Formula; Theory; Unrelaxed separation energy per unit area [J m-2]
monolayer SnS2 on TaC(100); ML-r2SCAN+rVV10; 1.3
monolayer WSi2N4 on TaN(100); ML-r2SCAN+rVV10; 0.8
monolayer ZrS2 on TiC(100); ML-r2SCAN+rVV10; 0.6
monolayer PtTe2 on TaS2; ML-r2SCAN+rVV10; 0.4
1L palladium diselenide/zirconium carbide (100); ML-r2SCAN+rVV10; 1.3
monolayer PbI2 on Mo(110); ML-r2SCAN+rVV10; 2.1
1L α-In2Se3 (tetrahedral indium down)/magnesium(10-10); ML-r2SCAN+rVV10; 1.1
1L palladium disulfide/vanadium disulfide; ML-r2SCAN+rVV10; 0.3
1L tin diselenide/CuZn(110); ML-r2SCAN+rVV10; 3.8
1L molybdenum disulfide/iridium ditelluride; ML-r2SCAN+rVV10; 0.3
monolayer MoSSe (S side down) on Sb(01-12); ML-r2SCAN+rVV10; 0.4
1L molybdenum disulfide/purple plague (111); ML-r2SCAN+rVV10; 0.7
1L α-In2Se3 (tetrahedral indium down)/osmium(0001); ML-r2SCAN+rVV10; 2.6
1L zirconium triselenide/gold(110); ML-r2SCAN+rVV10; 1.1
1L antimonene/tantalum carbide (100); ML-r2SCAN+rVV10; 0.9
monolayer ZrSe2 on Ta(110); ML-r2SCAN+rVV10; 2.3